compound & space group & theory & maximum plasma frequency [eV] \\
\hline
TeMo$_{2}$Se$_{2}$ & R3m, no. 160 & ML-r2SCAN+rVV10 & 1.17 \\